ML-r2SCAN on a learned potential's paths predicts that Ca migration by the vacancy mechanism in CaFeGaO4 (R3m) (charge: 2, path: the easiest) has an activation energy for migration of 1.18 eV.

ML-HSE06 on a learned potential's paths gives In migration by the vacancy mechanism in InRuO4 (P21/c) (charge: 3, path: the easiest) an activation energy for migration of 1.77 eV.

ML-r2SCAN on a learned potential's paths gives gadolinium diffusing interstitially in Gd-Ni-Ag compound Gd₂NiAg (P2₁/m) (path: the easiest) an activation energy for migration of 0.49 eV.

ML-r2SCAN on a learned potential's paths gives aluminum diffusing interstitially in Fe-Co-Al compound FeCoAl₄ (I4₁/amd) (path: the easiest) an activation energy for migration of 0.75 eV.

ML-r2SCAN on a learned potential's paths gives tantalum diffusing interstitially in tantalum aluminum carbide Ta₂AlC (R3m) (path: the easiest) an activation energy for migration of 0.64 eV.

ML-HSE06 on a learned potential's paths gives oxygen vacancy diffusion in Ba₂Na₄NdUO₈ (P-1) (ion charge: -2, path: the easiest) an activation energy for migration of 0.89 eV.

ML-r2SCAN on a learned potential's paths predicts that oxygen vacancy diffusion in bismuth palladium oxide BiPd₈O₇ (Cmmm) (path: the easiest) has an activation energy for migration of 1.59 eV.

ML-HSE06 on a learned potential's paths predicts that cadmium vacancy diffusion in Cd₈Te₇Se (F-43m) (ion charge: 2, path: the easiest) has an activation energy for migration of 0.96 eV.

ML-r2SCAN on a learned potential's paths gives silver vacancy diffusion in AIS (R-3m) (path: the easiest) an activation energy for migration of 0.29 eV.

ML-r2SCAN on a learned potential's paths predicts that O migration by the vacancy mechanism in SrEuO2 (R-3m) (path: the easiest) has an activation energy for migration of 2.04 eV.

ML-r2SCAN on a learned potential's paths gives selenium diffusing interstitially in calcium scandium selenide Ca₃ScSe₄ (P4/mmm) (path: the easiest) an activation energy for migration of 0.29 eV.

ML-r2SCAN+rVV10 on a learned potential's paths gives astatine diffusing interstitially in Li₃ScAt₆ (C2/m) (path: the easiest) an activation energy for migration of 0.22 eV.